| Crystal | Symmetry | Method | Remark | Predicted minimum vertical gap between the valence and conduction bands [eV] |
|---|---|---|---|---|
| Mg2Ta2O7 | P2_1/c, monoclinic | ML-HSE06 | - | 5.47 |
| Ba2CuSnCr2F14 | C2/c, monoclinic | ML-HSE06 | - | 3.69 |
| Nd2Si2ON4 | C2/m, monoclinic | ML-PBEsol | 4f levels left out | 2.44 |
| Ba9Sr3H30O14F2 | P-1 | ML-HSE06 | - | 5.48 |